Estimates for ideal, clean interfaces

[estimated r2SCAN+rVV10] MgCu2-type HfMo₂(110) on top of hexagonal LaCu₂(0001): ideal work of separation = 3.9 J/m²
[estimated r2SCAN+rVV10] trigonal Sb₂Te(0001) on top of CrSi2-type TaGe₂(0001): ideal work of separation = 1.1 J/m²
[estimated r2SCAN+rVV10] monoclinic CoGe(110) on top of TiSi₂(001) (Fddd): ideal work of separation = 4 J/m²
[estimated r2SCAN+rVV10] Pm-3m ZrRh3(100) on Fm-3m Al(111): ideal work of separation = 5.4 J/m²
[estimated r2SCAN+rVV10] CsCl-type HoMg(110) on top of anti-ThCr2Si2-type Gd₂BiO₂(103): ideal work of separation = 1.9 J/m²
[estimated r2SCAN+rVV10] hexagonal La₁₀Si₈O₃(101̄0) on top of hexagonal Ru(0001): ideal work of separation = 3.4 J/m²
[estimated r2SCAN+rVV10] cubic Si(111) on top of orthorhombic SrGa₂Te₄(110): ideal work of separation = 1.6 J/m²
[estimated r2SCAN+rVV10] cubic Nb₃Pt(111) on top of tetragonal Ir₃Si(001): ideal work of separation = 5.3 J/m²
[estimated r2SCAN+rVV10] tetragonal Ga₂AsP(100) [zincblende (110)] on top of half-Heusler YNiSb(110): ideal work of separation = 1.5 J/m²
[estimated r2SCAN+rVV10] rhombohedral SrNiF₆(112̄0) on top of cubic AgBr(100): ideal work of separation = 0.7 J/m²
[estimated r2SCAN+rVV10] hexagonal close-packed Lu(101̄1) on top of orthorhombic Ba₃P₄(110) (remark: this method failed a lab check: work of separation): ideal work of separation = 2 J/m²
[estimated r2SCAN+rVV10] cubic HfRu(110) on top of cubic CuI(110) (remark: this method failed a lab check: work of separation): ideal work of separation = 1.5 J/m²
[estimated r2SCAN+rVV10] CuAu(101) on top of PdSi(011) (remark: this method has passed no lab check, and failed one on pairs that react): ideal work of separation = 2.4 J/m²
[estimated r2SCAN+rVV10] α-SrTa₂O₆(001) on top of orthorhombic HfGeTe₄(010): ideal work of separation = 0.4 J/m²
[estimated r2SCAN+rVV10] tetragonal Zr₃Si(100) on top of cubic PdCu₃(110): ideal work of separation = 4 J/m²
[estimated r2SCAN+rVV10] body-centered cubic V(110) on top of rhombohedral AlF₃(112̄0) (remark: this method failed a lab check: work of separation): ideal work of separation = 1 J/m²
[estimated r2SCAN+rVV10] hexagonal close-packed Lu(0001) on top of orthorhombic Y₄C₅(010): ideal work of separation = 3.3 J/m²
[estimated r2SCAN+rVV10] cubic V₃Sn(110) on top of tetragonal SnO₂(110) (remark: this method failed a lab check: work of separation): ideal work of separation = 3.8 J/m²
[estimated r2SCAN+rVV10] CrB-type NiB(111) on top of tetragonal InBi(001): ideal work of separation = 0.8 J/m²
[estimated r2SCAN+rVV10] tetragonal Pd₄S(110) on top of hexagonal MoP(101̄1): ideal work of separation = 3.5 J/m²
[estimated r2SCAN+rVV10] Fm-3m RbCl(110) on I4/mmm Ca4P2O(001): ideal work of separation = 0.4 J/m²
[estimated r2SCAN+rVV10] P4/nmm ZrSiS(001) on Fd-3m LuIr2(100): ideal work of separation = 2.2 J/m²
[estimated r2SCAN+rVV10] tetragonal Co₂B(101) on top of 3C-Ag(100): ideal work of separation = 2.6 J/m²
[estimated r2SCAN+rVV10] face-centered cubic Al(100) on top of rhombohedral HgIn(101̄4): ideal work of separation = 1.4 J/m²
[estimated r2SCAN+rVV10] Sr(001) on top of LaGaO₃(100) (remark: this method failed a lab check: a work of adhesion's change between two substrates): ideal work of separation = 1.6 J/m²
[estimated r2SCAN+rVV10] hexagonal ZrNi₃(0001) on top of cubic Mg₂Sn(111) (remark: this method failed a lab check: work of separation): ideal work of separation = 2.2 J/m²
[estimated r2SCAN+rVV10] Ag(111) on top of Al-terminated Ti₃AlC₂(0001) (remark: this method has passed no lab check, and failed one on pairs that react): ideal work of separation = 2.4 J/m²
[estimated r2SCAN+rVV10] tetragonal CoPt(100) on top of tetragonal Tb₂O₂Te(102) (remark: this method failed a lab check: work of separation): ideal work of separation = 2.1 J/m²
[estimated r2SCAN+rVV10] tetragonal W₂B(211) on top of hexagonal SrPd₅(112̄1): ideal work of separation = 3.9 J/m²
[estimated r2SCAN+rVV10] hexagonal K₃P(101̄0) on top of hexagonal perovskite Ba₅Nb₄O₁₅(0001): ideal work of separation = 1 J/m²
[estimated r2SCAN+rVV10] orthorhombic CuTe(001) on top of hexagonal Pt₂Ge(112̄1): ideal work of separation = 0.8 J/m²
[estimated r2SCAN+rVV10] face-centered cubic Al(110) on top of orthorhombic LaYO₃(100) (remark: this method failed a lab check: work of separation): ideal work of separation = 1.4 J/m²